Estimates from a network trained on simulations for materials that may not exist (not calculations)

compound & symmetry & method & estimated E$_g$^SOC [eV] \\
\hline
Ni$_5$Sc$_4$La & #123 & ML-r2SCAN & 0.00 \\